Task: estimate the ML-r2SCAN+rVV10 result for Mg5Ni2ZnBi2Te4 (R3m).
Answer: E_f -0.57 eV atom⁻¹

Task: estimate the ML-r2SCAN meta-GGA result for Na9Ni2SbW3O18 (P3).
Answer: E_f -2.06 eV atom⁻¹

Q: What does ML-r2SCAN meta-GGA give for YAlSn2 (P4/mmm)?
A: The E_f is -0.38 eV atom⁻¹.

Task: estimate the ML-r2SCAN+rVV10 result for BaHf6N8 (P2/m).
Answer: E_f -1.84 eV atom⁻¹

Q: What does ML-r2SCAN meta-GGA give for Ga3Zr8Si5Se8 (Pm)?
A: The E_f is -1.12 eV atom⁻¹.

Q: What does ML-r2SCAN meta-GGA give for Rb2NaTmF6 (I4/m)?
A: The E_f is -3.64 eV atom⁻¹.

Task: estimate the ML-r2SCAN+rVV10 result for SrBi2Cr2O4Te2 (I4/mmm).
Answer: E_f -1.56 eV atom⁻¹

Q: What does ML-r2SCAN meta-GGA give for LiScZnF6 (P312)?
A: The E_f is -3.47 eV atom⁻¹.

Q: What does ML-r2SCAN+rVV10 give for Cs2NiAl4Si2 (P4332)?
A: The E_f is -0.15 eV atom⁻¹.

Task: estimate the ML-r2SCAN meta-GGA result for CaYNi4Ag5 (P312).
Answer: E_f -0.09 eV atom⁻¹

Q: What does ML-r2SCAN meta-GGA give for HfVMn (Imma)?
A: The E_f is -0.16 eV atom⁻¹.

Q: What does ML-r2SCAN+rVV10 give for Sn3Ca5Te8 (R-3m)?
A: The E_f is -1.28 eV atom⁻¹.

Task: estimate the ML-r2SCAN+U result for LaMoF6 (C2/m).
Answer: E_f -3.59 eV atom⁻¹

Q: What does ML-r2SCAN meta-GGA give for Mg5Pt2Bi2 (Cmce)?
A: The E_f is -0.50 eV atom⁻¹.

Task: estimate the ML-r2SCAN meta-GGA result for Ba2Gd2Al11Ir3Pt6 (R3m).
Answer: E_f -1.03 eV atom⁻¹

Q: What does ML-r2SCAN meta-GGA give for HfZr6In5 (P2/m)?
A: The E_f is -0.33 eV atom⁻¹.